# Values estimated by a neural network for materials that may not exist (not simulated directly)

When C5H9OGa2 [P-1] is calculated with ML-r²SCAN+rVV10, the hole mass is 5.6 m_e.
We ran ML-r²SCAN+U on NaVAs2O7 [P3m1] and found that its hole mass is 8.1 m_e.